Properties predicted by machine learning for known or invented materials (not first-principles results):

Formula & Space group & Functional & Birefringence at 589 nm \\
\hline
Sr2TiMn5GaNi11O34 & P-1 & ML-r2SCAN+U shifted to the HSE06 gap & 0.3 \\
Ca2SiS4 & Ama2 & ML-r2SCAN+rVV10 shifted to the HSE06 gap & 0.05 \\
MoO(N2O7) & C2/m & ML-r2SCAN+rVV10 shifted to the HSE06 gap & 0.3 \\
Mn2CuO5 & C2/c & ML-r2SCAN+U shifted to the HSE06 gap & 0.3 \\
RhSbO4 & Imma & ML-r2SCAN shifted to the HSE06 gap & 0.19 \\
Ba8Mo7WO32 & P21 & ML-r2SCAN shifted to the HSE06 gap & 0.03 \\
HgCa2CdCl8 & P2/m & ML-r2SCAN+U+rVV10 shifted to the HSE06 gap & 0.06 \\
TlIr2F7 & P21/c & ML-r2SCAN+rVV10 shifted to the HSE06 gap & 0.09 \\
C4S3F4 & P-1 & ML-r2SCAN+rVV10 shifted to the HSE06 gap & 0.8 \\
Sr2CaAl4In2P6 & P21/c & ML-r2SCAN shifted to the HSE06 gap & 0.22 \\
La(NO3)3 & P21/c & ML-r2SCAN+rVV10 shifted to the HSE06 gap & 0.12 \\
NaNpWO4(CrO4) & C2 & ML-r2SCAN shifted to the HSE06 gap & 0.4 \\
Cs2SI4Br2 & I4/mmm & ML-r2SCAN+rVV10 shifted to the HSE06 gap & 1.6 \\
BiOI & P4/nmm & ML-r2SCAN+rVV10 shifted to the HSE06 gap & 0.3 \\
Zn4PS2I & I-42m & ML-r2SCAN shifted to the HSE06 gap & 0.022 \\
LuO(OH) & Pmn21 & ML-r2SCAN shifted to the HSE06 gap & 0.03 \\
IrSi3As2 & P1 & ML-r2SCAN shifted to the HSE06 gap & 0.6 \\
C13H14OSe & P-1 & ML-r2SCAN+rVV10 shifted to the HSE06 gap & 0.3 \\
V3SBr4Cl3 & Cm & ML-r2SCAN+U+rVV10 shifted to the HSE06 gap & 0.4 \\
CoSb(AsO4)2 & P21/m & ML-r2SCAN+U shifted to the HSE06 gap & 0.10 \\
Rb2PbCl2F2 & I4/mmm & ML-r2SCAN+rVV10 shifted to the HSE06 gap & 0.07 \\
Si3H14F2N2O13S2U2 & P21 & ML-r2SCAN+rVV10 shifted to the HSE06 gap & 0.06 \\
RbRuCl4 & Pnma & ML-r2SCAN+U+rVV10 shifted to the HSE06 gap & 0.3 \\
BaNi3(CO3)4 & R32 & ML-r2SCAN+U shifted to the HSE06 gap & 0.20 \\
Si11H12F6 & P-1 & ML-r2SCAN+rVV10 shifted to the HSE06 gap & 0.22 \\
KFeI3 & Cmcm & ML-r2SCAN+rVV10 shifted to the HSE06 gap & 0.06 \\
SnCr2(SO3)4 & Pc & ML-r2SCAN+U shifted to the HSE06 gap & 0.06 \\
Pb20H15CuO3 & P-1 & ML-r2SCAN+rVV10 shifted to the HSE06 gap & 0.6 \\
TaOF3 & P-1 & ML-r2SCAN+rVV10 shifted to the HSE06 gap & 0.14 \\
Ge14H15Br2NO & P-1 & ML-r2SCAN+rVV10 shifted to the HSE06 gap & 0.3 \\
K2LiIrH6 & P-3m1 & ML-r2SCAN shifted to the HSE06 gap & 0.04 \\
K3Sc(BO3)2 & Pnnm & ML-r2SCAN shifted to the HSE06 gap & 0.04 \\